ML estimates for known or invented materials (not first-principles results):

ML-r2SCAN run on AuZn₅Ga₂ (P6̄2c, #190), neutral V_Au, μ_Au at the Au-rich limit finished: defect formation energy = 0.83 eV
ML-RPBE run on Co₃Ni₂Pt₄ (C2/m, #12), (110) slab finished: E_ads of OH (RPBE) = 0.07 eV
ML-r2SCAN+rVV10 run on H30C9S9Br2O4 (Pca21) finished: formation enthalpy = -0.28 eV/atom
ML-HSE06+SOC run on Al0.75Ga0.25As0.5625Sb0.4375/InP0.875Sb0.125 on GaAs(001) (remark: this method failed a lab check) finished: VBO (Al₀.₇₅Ga₀.₂₅As₀.₅₆₂₅Sb₀.₄₃₇₅ relative to InP₀.₈₇₅Sb₀.₁₂₅) = 0.16 eV
ML-r2SCAN, averaged at 300 K, over all directions run on Sr₆P₂Br₂NCl (C2/m, #12) finished: average effective mass of holes = 8.1 m0
ML-r2SCAN run on RuAl/Ge(110) Schottky contact finished: interfacial energy = 0.84 J m-2
ML-HSE06 run on K₂Nb₄O₁₁ (P6₃/m, #176), (101̄0) slab, from the bulk band edges finished: IP = 7.55 eV
ML-r2SCAN+rVV10 run on Pd₈BiSe₂ (P1̄, #2) finished: shear modulus μ = 25.1 GPa
ML-r2SCAN+rVV10 with HSE06 band edges run on monolayer α-In2Se3 (octahedral In down) on Ag(110) (remark: this method failed a lab check) finished: φBn = -0.57 eV
ML-r2SCAN+rVV10 with HSE06 band edges run on zinc-blende BN(100) contacted by tetragonal Pt₃Ge(112) (remark: this method failed a lab check) finished: φBn = 4.03 eV
ML-r2SCAN run on RbPdSe (P2₁/c, #14) finished: shear modulus μ = 9.8 GPa
an ML model of a learned potential run on glassy Al₁₂.₄Ta₁₀.₇Si₆.₉Sc₄.₅O₆₅.₆ finished: density ρ = 4.53 g/cc
ML-r2SCAN run on ZnWN₂ (P6₃mc, #186), temp. 300 K finished: phonon thermal conductivity of the isotopically pure crystal = 26.9 W m-1 K-1
ML-r2SCAN+rVV10 run on glassy arsenic-tellurium-selenium (8 at.% As, 18 at.% Te and 74 at.% Se) (remark: a learned potential made the glass) finished: density ρ = 4.60 g/cc
ML-r2SCAN run on RhNiB (Fmmm, #69), (111) slab finished: E_vac − EF = 4.71 eV
ML-r2SCAN+rVV10 run on Mo(110)/LiAlO₂(100) (γ-LiAlO2 structure) (remark: this method failed a lab check) finished: interfacial work of separation = 0.95 J m-2